formula; theory; remark; unrelaxed work of separation [J/m²]
palladium monosilicide in contact with amorphous hafnium oxide; ML-r²SCAN; a learned potential made the glass; 1.58